Estimated by a model fitted to DFT

ML-predicted HSE06 gives the complex formed by In at the Hf position and Ta at the Zr position (In_Hf–Ta_Zr) in ordered Hf0.5Zr0.5O2 in Pc (compositionally ordered alloy) a binding energy (positive if they attract) (In_Hf(0) + Ta_Zr(+1) → In_Hf–Ta_Zr(+1)) of 0.1 eV.

surrogate HSE06 predicts that interstitial C next to interstitial F in diamond-cubic Ge in Fd-3m has a binding energy (positive if they attract) (C_i(0) + F_i(-1) → C_i–F_i(-1)) of 0.97 eV.

estimated HSE06 predicts that Ti on Al's site next to interstitial Cu in alpha-Al2O3 in R-3c has a binding energy (positive if they attract) (Ti_Al(+1) + Cu_i(+3) → Ti_Al–Cu_i(+4)) of -1.2 eV.

ML-HSE06 predicts that the complex formed by F at an interstitial site and N at an interstitial site (F_i–N_i) in Si has a binding energy (positive if they attract) (F_i(+1) + N_i(-1) → F_i–N_i(0)) of 2.15 eV.

surrogate HSE06 gives Sc on Ga's site next to interstitial Li in zinc-blende GaP in F-43m a binding energy (positive if they attract) (Sc_Ga(0) + Li_i(+1) → Sc_Ga–Li_i(+1)) of 0.12 eV.

surrogate HSE06 predicts that the complex formed by Br at the Se position and Cl at the Se position (Br_Se–Cl_Se) in 2H-WSe2 in P63/mmc has a binding energy (positive if they attract) (Fermi level at the conduction band's bottom) of 0.2 eV.

ML-estimated HSE06 gives the complex formed by Be at the Ga position and the Ga self-interstitial (Be_Ga–Ga_i) in GaN (gallium nitride) a binding energy (positive if they attract) (between neutral defects) of 5.09 eV.

ML-predicted HSE06 predicts that La on Al's site next to a vacancy of N in wurtzite AlN in P63mc has a binding energy (positive if they attract) (La_Al(0) + v_N(+3) → La_Al–v_N(+3)) of 2.28 eV.

ML-estimated HSE06 gives Cl on S's site next to K on Mo's site in 2H-MoS2 in P63/mmc a binding energy (positive if they attract) (Cl_S(+1) + K_Mo(-1) → Cl_S–K_Mo(0)) of 1.44 eV.

ML-predicted HSE06 predicts that the complex formed by Bi at the Si position and Co at an interstitial site (Bi_Si–Co_i) in 4H-SiC has a binding energy (positive if they attract) (Bi_Si(+1) + Co_i(+1) → Bi_Si–Co_i(+2)) of -0.42 eV.

estimated HSE06 predicts that the complex formed by a Zn vacancy and the O self-interstitial (V_Zn–O_i) in ZnO (zinc oxide) has a binding energy (positive if they attract) (v_Zn(+1) + O_i(+1) → v_Zn–O_i(+2)) of 2.39 eV.

ML-HSE06 gives the complex formed by Al at the Zr position and Ba at the Zr position (Al_Zr–Ba_Zr) in m-ZrO2 a binding energy (positive if they attract) (Al_Zr(-1) + Ba_Zr(-2) → Al_Zr–Ba_Zr(-3)) of 0.57 eV.